Estimated by a model fitted to DFT

Ni (111) (Fm-3m)/GeO2 (10-10) (P3_121) stack by ML-r2SCAN+rVV10 (remark: this method failed a lab check: work of separation) → ideal work of separation (W_sep) 2.5 J/m2
Fm-3m LuS(100) on F-43m YNiSb(110) by ML-r2SCAN+rVV10 (remark: this method failed a lab check: work of separation) → ideal work of separation (W_sep) 1.5 J/m2
PaAs2 (001) (P4/nmm)/TaIrTe4 (001) (Pmn2_1) stack by ML-r2SCAN+rVV10 → ideal work of separation (W_sep) 0.6 J/m2
P-6m2 WC(11-20) on R-3m B13C2(0001) by ML-r2SCAN+rVV10 → ideal work of separation (W_sep) 5.4 J/m2
TiAl3 (001) (I4/mmm)/Cu2SiS3 (010) (Cc) stack by ML-r2SCAN+rVV10 (remark: this method failed a lab check: work of separation) → ideal work of separation (W_sep) 1.9 J/m2
ZnGa2O4 (110) (Fd-3m)/Ag2SO4 (011) (Fddd) stack by ML-r2SCAN+rVV10 → ideal work of separation (W_sep) 1.1 J/m2
AlAs (100) (F-43m)/InP (100) (F-43m) stack by ML-r2SCAN+rVV10 → ideal work of separation (W_sep) 2.3 J/m2
TbZn (110) (Pm-3m)/VN (100) (Fm-3m) stack by ML-r2SCAN+rVV10 → ideal work of separation (W_sep) 2.4 J/m2
LaGaO3 (001) (Pnma)/Ca3WO6 (010) (P2_1/c) stack by ML-r2SCAN+rVV10 → ideal work of separation (W_sep) 2.8 J/m2
DyH2 (110) (Fm-3m)/Bi2Ir2O7 (110) (Fd-3m) stack by ML-r2SCAN+rVV10 → ideal work of separation (W_sep) 3.8 J/m2
LaRh (010) (Cmcm)/SrSe (100) (Fm-3m) stack by ML-r2SCAN+rVV10 (remark: this method failed a lab check: work of separation) → ideal work of separation (W_sep) 0.6 J/m2
Bi (0001) in contact with B-terminated aluminium diboride-structured TiB2 (0001) by ML-r2SCAN+rVV10 (remark: this method has passed no lab check, and failed one on pairs that react) → separation work 1.4 J/m2
HfB2 (10-11) (P6/mmm)/SrPd5 (0001) (P6/mmm) stack by ML-r2SCAN+rVV10 → ideal work of separation (W_sep) 4.1 J/m2
P63/mmc MoTe2(0001) on C2/c BeP2(11-1) by ML-r2SCAN+rVV10 → ideal work of separation (W_sep) 0.4 J/m2
Pmmn Cu3Ge(001) on I41/amd YSi2(101) by ML-r2SCAN+rVV10 → ideal work of separation (W_sep) 2.2 J/m2
MgPd (111) (Pm-3m)/TaB2 (0001) (P6/mmm) stack by ML-r2SCAN+rVV10 → ideal work of separation (W_sep) 3.4 J/m2
TiN (100) (Fm-3m)/MgMoN2 (10-10) (P6_3/mmc) stack by ML-r2SCAN+rVV10 (remark: this method failed a lab check: work of separation) → ideal work of separation (W_sep) 1.7 J/m2
MoO2 (010) (P2_1/c)/Al (100) (Fm-3m) stack by ML-r2SCAN+rVV10 → ideal work of separation (W_sep) 2.5 J/m2
Pt (111) (Fm-3m)/MoO3 (100) (Pnma) stack by ML-r2SCAN+rVV10 (remark: this method failed a lab check: work of separation) → ideal work of separation (W_sep) 0.7 J/m2
MoSi2 (001) (I4/mmm)/Hf (10-10) (P6_3/mmc) stack by ML-r2SCAN+rVV10 → ideal work of separation (W_sep) 4.3 J/m2
I-4 Zr3Te(101) on P63/mmc SrCuAs(10-12) by ML-r2SCAN+rVV10 (remark: this method failed a lab check: work of separation) → ideal work of separation (W_sep) 1.7 J/m2
Ba3Nb2O8 (01-12) (R-3m)/Ag2SO4 (011) (Fddd) stack by ML-r2SCAN+rVV10 → ideal work of separation (W_sep) 1 J/m2
P4/mbm V3B2(201) on Fm-3m Co2FeSi(110) by ML-r2SCAN+rVV10 → ideal work of separation (W_sep) 5.4 J/m2
PtCoO2 (01-12) (R-3m)/Co2MnSi (111) (Fm-3m) stack by ML-r2SCAN+rVV10 → ideal work of separation (W_sep) 3.1 J/m2